Mg2Rh5CuB2 (P4/mbm), neutral Mg vacancy, Mg-rich | ML-DFT-r2SCAN | formation energy E_f: 3.31 eV
Te₀.₅Se₀.₃₃Si₀.₁₃Sb₀.₀₄ glass | ML-r2SCAN+D3 (remark: a learned potential made the glass) | formation energy per atom (ΔEf): -0.07 eV per atom
Fe₅Ni₂Ir (110) surface (I4/m) | ML-DFT-r2SCAN | work function φ: 4.12 eV
RuC₂O₂F₂ (Cmce), point defect S_F | ML-r2SCAN with HSE06 band edges (remark: further charges may be stable) | (+1/0) level relative to the valence band maximum: 0.71 eV